ML-r2SCAN+rVV10 with HSE06 band edges gives a cubic SnTe(100)/tetragonal AgTaF₆(102) junction a valence offset (film less substrate) of 3.24 eV.
ML-r2SCAN+rVV10 with HSE06 band edges gives a cubic RbBr(110)/tetragonal AgGaS₂(101) junction, coincidence cell 2 a valence offset (film less substrate) of -1.60 eV.
ML-r2SCAN+rVV10 with HSE06 band edges predicts that C2/c SrGeO3(100) on Pnma MoO3(100), fit 2 has a valence offset (film less substrate) of 1.95 eV.
ML-r2SCAN+rVV10 with HSE06 band edges gives a cubic CdS(110)/orthorhombic ThSe₂(001) junction a valence offset (film less substrate) of -1.18 eV.
ML-r2SCAN+rVV10 with HSE06 band edges predicts that a monoclinic TlAsS₂(001)/cubic BeSe(110) junction has a valence offset (film less substrate) of 0.01 eV.
ML-r2SCAN+rVV10 with HSE06 band edges predicts that I41/amd NbBO4(100) on P3221 SiO2(10-10) has a valence offset (film less substrate) of 0.70 eV.
ML-r2SCAN+rVV10 with HSE06 band edges gives a rhombohedral IrF₃(101̄1)/hexagonal CdSe(112̄0) junction a valence offset (film less substrate) of -0.11 eV.
ML-r2SCAN+rVV10 with HSE06 band edges predicts that a tetragonal LiOH(001)/monoclinic Ga₂Se₃(010) junction has a valence offset (film less substrate) of -1.85 eV.
ML-r2SCAN+rVV10 with HSE06 band edges gives a tetragonal Li₂CN₂(101)/monoclinic TaON(100) junction a valence offset (film less substrate) of 0.96 eV.
ML-r2SCAN+rVV10 with HSE06 band edges gives a cubic BaO(100)/monoclinic Ta₂O₅(100) junction a valence offset (film less substrate) of 1.40 eV.
ML-r2SCAN+rVV10 with HSE06 band edges gives a tetragonal InGaSb₂(001) [zincblende (100)]/tetragonal AlInP₂(112) [zincblende (110)] junction a valence offset (film less substrate) of 1.16 eV.
ML-r2SCAN+rVV10 with HSE06 band edges gives R-3m MgAl2Se4(0001) on R-3m NaLuS2(10-14) a valence offset (film less substrate) of 0.21 eV.
ML-r2SCAN+rVV10 with HSE06 band edges gives a cubic SrTiO₃(100)/orthorhombic PtF₄(110) junction a valence offset (film less substrate) of 0.49 eV.
ML-r2SCAN+rVV10 with HSE06 band edges predicts that a monoclinic Zn₂V₂O₇(021)/monoclinic HfS₃(001) junction has a valence offset (film less substrate) of -2.05 eV.
ML-r2SCAN+rVV10 with HSE06 band edges predicts that a rhombohedral BaSiF₆(112̄0)/tetragonal Bi₂MgO₆(100) junction has a valence offset (film less substrate) of -2.02 eV.
ML-r2SCAN+rVV10 with HSE06 band edges predicts that Ia-3 In2O3(110) on F-43m GaAs(110) has a valence offset (film less substrate) of -2.71 eV.